Approximate values: calculated results with some random noise added.

Property: (2+/1+) defect level above the top of the valence band; system: a calcium dopant on an aluminum site complexed with a carbon dopant on an aluminum site in α-Al2O3 (R-3c) (remark: the host may rearrange around C_Al–Ca_Al(+2)); approximate DFT (r2SCAN) value: -0.4 eV.
Result for a Σ13(134) GB in iridium with a substitutional chlorine solute at the expanded site, approximate DFT (r2SCAN) level, segregation energy per defect: -3.03 eV.
For a system consisting of AgHf/a-HfO2 (remark: a learned potential made the glass; doubtful), the approximate r²SCAN with HSE06 band edges EF − Ev at the interface is about 4.35 eV.
Checked the approximate DFT (r2SCAN) minimum computed energy of the pair at 4.94 Å relative to the pair at its shortest separation (total charge 0) for a nitrogen dopant on an oxygen site complexed with a fluorine dopant on an oxygen site in alpha-SnO (P4/nmm) and got 0.43 eV.
For reference, the approximate DFT (r2SCAN) metastable (1-/2-) defect level above the top of the valence band for a vacant zinc site in zincblende ZnS (F-43m) is 0.7 eV.
For a system consisting of a scandium dopant on an aluminum site complexed with a beryllium dopant on an aluminum site in wurtzite AlN, the approximate hybrid DFT (HSE06) association energy for neutral defects (isolated defects minus complex) is -0.38 eV.
The approximate r²SCAN+rVV10 with HSE06 band edges prediction for the conduction band offset (Mo0.25W0.75Te2 relative to MoSeS) of a bilayer with W0.75Mo0.25Te2 on top of MoSeS is 0.85 eV.
For C in place of Ge or Si at the interface of Ge on Si0.25Ge0.75(001) (1.59×10¹⁴ per cm²) (remark: the alloy is an ordered stand-in), we find the approximate hybrid DFT (HSE06) segregation energy from bulk Ge to be about -0.07 eV.
This section concerns a Ga0.3125Al0.6875Sb/AlSb heterostructure, (110) orientation, at the in-plane lattice constant of AlSb, whose conduction band offset (AlSb relative to Al0.6875Ga0.3125Sb) in approximate HSE06 + SOC is about 0.02 eV.
System: migration of the chromium interstitial in monoclinic ZrO2 (P2_1/c, 3+ charge state, unpaired electrons: 3); functional: approximate hybrid DFT (HSE06); migration energy along [1 0 1]: 2.0 eV.
With the approximate PBE0 functional, the association energy for (B_{Al}–Va_{N})••• from B_{Al}× + Va_{N}••• (isolated defects minus complex) for a vacant nitrogen site complexed with a boron dopant on an aluminum site in wurtzite AlN (P6_3mc) (remark: B_Al–v_N can rearrange into a lower defect) works out to about 1.76 eV.
For Al2O3(01−12) (corundum structure) with a Cd(0001) overlayer (remark: this method failed a lab check: a work of adhesion's change between two substrates), the ideal work of separation at the approximate r²SCAN+rVV10 level of theory is about 0.8 J/m^2.
In the approximate hybrid DFT (HSE06) description of Mn migration by the interstitial mechanism in Y2O3 (Ia-3, bixbyite, charge +3, unpaired electrons: 4) (remark: r2SCAN's barrier changed by -0.33 eV from the smaller supercell to the larger, so it may not be converged in the cell's size), the energy barrier for three-dimensional migration is about 1.24 eV.
At the approximate PBE0 level, the (1+/0) defect level above the top of the valence band for a titanium dopant on a hafnium site complexed with an aluminum dopant on a hafnium site in monoclinic ZrHfO4 (Pc, ordered mixed crystal) (remark: Al_Hf–Ti_Hf(+1) can rearrange into a lower defect; Al_Hf–Ti_Hf can rearrange into a lower defect; the host may rearrange around Al_Hf–Ti_Hf(+1)) is about 1.43 eV.
For a bilayer with SbI3 on top of ZrS2 (remark: this method failed a lab check: barrier for holes), the valence band offset (ZrS2 relative to SbI3) expected from approximate r²SCAN+rVV10 with HSE06 band edges is -0.4 eV.
The short answer is that the approximate DFT (r2SCAN) migration energy along [1 1 0] for germanium-vacancy-assisted migration of germanium-site hafnium in rutile GeO2 (P4_2/mnm, 4- charge state) is 3.45 eV.
We consider P for Si in plane 1 (site 3, with 4 Co and 2 Si as neighbours) at a contact of amorphous Co0.50Si0.50 on Si, sample 1, for which the approximate HSE06 (Ansatz, unrelaxed, k points: 2) ΔΦBn is -0.05 eV.
The approximate DFT (r2SCAN) number for the unrelaxed W_sep of Lu/a-Al2O3 (remark: a learned potential made the glass) is 5.27 J/m^2.
